Estimated by a model fitted to DFT

Within ML-predicted r2SCAN+rVV10, Zr₅Si₃(10-10) [P6₃/mcm]/WSe₂(0001) [P6₃/mmc] (remark: this method failed a lab check: work of separation) is found to have a work per unit area to separate the interface into two free surfaces of 1.47 J/m^2.

Mg(0001) on GeO2(0001) (quartz structure) was studied in ML-predicted r2SCAN+rVV10 (remark: this method failed a lab check: a work of adhesion's change between two substrates), where its reversible work per unit area to separate the interface into two free surfaces equals 0.4 J/m^2.

I4/mmm Tb2O2Te(101) on I41/amd ScPO4(100) was studied in ML-predicted r2SCAN+rVV10, where its work per unit area to separate the interface into two free surfaces equals 0.91 J/m^2.

Within ML-predicted r2SCAN+rVV10, MgAl₂C₂(0001) [P-3m1]/Ba₂BiSbO₆(10-11) [R-3] is found to have a work per unit area to separate the interface into two free surfaces of 1.16 J/m^2.

Within ML-predicted r2SCAN+rVV10, La₄Ti₃O₁₂(10-14) [R-3]/AlGaAs₂(001) [P-4m2] [zincblende (100)] is found to have a work per unit area to separate the interface into two free surfaces of 1.21 J/m^2.

Within ML-predicted r2SCAN+rVV10, Zr(0001) bonded to Ga₂O₃(11−20) (corundum structure) (remark: this method failed a lab check: a work of adhesion's change between two substrates) is found to have a reversible work per unit area to separate the interface into two free surfaces of 3.97 J/m^2.

Pbam Y4C5(010) on Im-3m K(100) was studied in ML-predicted r2SCAN+rVV10, where its work per unit area to separate the interface into two free surfaces equals 0.79 J/m^2.

MoP(0001) [P-6m2]/PtCoO₂(0001) [R-3m] was studied in ML-predicted r2SCAN+rVV10, where its work per unit area to separate the interface into two free surfaces equals 6.58 J/m^2.

Within ML-predicted r2SCAN+rVV10, Pm-3m Cu3Au(110) on Fm-3m LaS(100) is found to have a work per unit area to separate the interface into two free surfaces of 1.74 J/m^2.

I4/mcm Ta2Si(211) on P42/mnm RuO2(100) was studied in ML-predicted r2SCAN+rVV10, where its work per unit area to separate the interface into two free surfaces equals 4.75 J/m^2.

Cr(110) on TiAl-ended Ti3AlC(111) (antiperovskite structure) was studied in ML-predicted r2SCAN+rVV10 (remark: this method has passed no lab check, and failed one on pairs that react), where its reversible work per unit area to separate the interface into two free surfaces equals 4.42 J/m^2.

Pm-3m YPt3(110) on C2/m NbTe2(20-1) was studied in ML-predicted r2SCAN+rVV10, where its work per unit area to separate the interface into two free surfaces equals 1.88 J/m^2.

Within ML-predicted r2SCAN+rVV10, C(110) [Fd-3m]/RbAlF₄(001) [P4/mbm] is found to have a work per unit area to separate the interface into two free surfaces of 0.25 J/m^2.

Cu(110) [Fm-3m]/TiTc(110) [Pm-3m] was studied in ML-predicted r2SCAN+rVV10, where its work per unit area to separate the interface into two free surfaces equals 3.85 J/m^2.

Al₂O₃(01-12) [R-3c]/ZrO₂(110) [Fm-3m] was studied in ML-predicted r2SCAN+rVV10, where its work per unit area to separate the interface into two free surfaces equals 1.96 J/m^2.

Within ML-predicted r2SCAN+rVV10, F-43m GaAs(111)B on Cmce KO(111) is found to have a work per unit area to separate the interface into two free surfaces of 0.87 J/m^2.

P21/c LaTaO4(100) on Pnma Na2S5(110) was studied in ML-predicted r2SCAN+rVV10, where its work per unit area to separate the interface into two free surfaces equals 0.52 J/m^2.

P63/mmc Ti2AlC(0001) on P63/mmc Ho(0001) was studied in ML-predicted r2SCAN+rVV10, where its work per unit area to separate the interface into two free surfaces equals 3.11 J/m^2.

Within ML-predicted r2SCAN+rVV10, BaTiO₃(110) [P4mm]/ZnAl₂O₄(110) [Fd-3m] is found to have a work per unit area to separate the interface into two free surfaces of 2.8 J/m^2.

CuAu(101) [P4/mmm]/Nb₃Sn(100) [Pm-3n] was studied in ML-predicted r2SCAN+rVV10, where its work per unit area to separate the interface into two free surfaces equals 3.17 J/m^2.

Within ML-predicted r2SCAN+rVV10, TiSi₂(010) [Cmcm]/Nb₂Se(001) [C2/m] is found to have a work per unit area to separate the interface into two free surfaces of 2.48 J/m^2.

Fdd2 Y3Ge5(010) on Fm-3m CaS(100) was studied in ML-predicted r2SCAN+rVV10 (remark: this method failed a lab check: work of separation), where its work per unit area to separate the interface into two free surfaces equals 0.58 J/m^2.

VRh₃(100) [Pm-3m]/YTaO₄(001) [P2/c] was studied in ML-predicted r2SCAN+rVV10 (remark: this method failed a lab check: work of separation), where its work per unit area to separate the interface into two free surfaces equals 2.4 J/m^2.

Within ML-predicted r2SCAN+rVV10, AlB₂(10-11) [P6/mmm]/Nb₂Se₃(10-1) [P2₁/m] is found to have a work per unit area to separate the interface into two free surfaces of 0.59 J/m^2.

LaBO₃(100) [Pnma]/AlF₃(10-11) [R-3c] was studied in ML-predicted r2SCAN+rVV10, where its work per unit area to separate the interface into two free surfaces equals 1.8 J/m^2.

Within ML-predicted r2SCAN+rVV10, TiSb₂(101) [I4/mcm]/Ti₂InN(0001) [P6₃/mmc] is found to have a work per unit area to separate the interface into two free surfaces of 3.52 J/m^2.

Within ML-predicted r2SCAN+rVV10, Co(111) [Fm-3m]/TaSi₂(0001) [P6₄22] is found to have a work per unit area to separate the interface into two free surfaces of 4.52 J/m^2.

Within ML-predicted r2SCAN+rVV10, RuSe₂(100) [Pa-3]/KMnF₃(100) [Pm-3m] is found to have a work per unit area to separate the interface into two free surfaces of 0.67 J/m^2.

Within ML-predicted r2SCAN+rVV10, YGe(001) [Cmcm]/CaS(100) [Fm-3m] (remark: this method failed a lab check: work of separation) is found to have a work per unit area to separate the interface into two free surfaces of 0.92 J/m^2.

Within ML-predicted r2SCAN+rVV10, Au(111) bonded to TiAl-ended Ti₃AlC(001) (antiperovskite structure) (remark: this method has passed no lab check, and failed one on pairs that react) is found to have a reversible work per unit area to separate the interface into two free surfaces of 3.02 J/m^2.

Ti₃AlN(100) [Pm-3m]/TbMg(100) [Pm-3m] was studied in ML-predicted r2SCAN+rVV10, where its work per unit area to separate the interface into two free surfaces equals 2.51 J/m^2.

Ag₂F(01-11) [P-3m1]/Mg₂SiO₄(101) [Pnma] was studied in ML-predicted r2SCAN+rVV10 (remark: this method failed a lab check: work of separation), where its work per unit area to separate the interface into two free surfaces equals 1.45 J/m^2.